Machine-learning estimates, not calculations

{"compound": "diamond cubic Si", "system": "La_Si–Cuᵢ pair", "method": "surrogate HSE", "E_bind for neutral pair from neutral constituents (isolated defects minus complex) [eV]": 1.18}